Estimates, from a fitted model

ML-estimated energy of formation [eV/atom]
PtSeO4 -0.73
Si4Cu3 -0.03
MnSn -0.09
GdSeI [Pnma, #62] -1.90
W2TlGdO8 -2.49
Pd3Al -0.67
ZnP -0.30
Bi2O2.8Se0.2I0.006 -1.21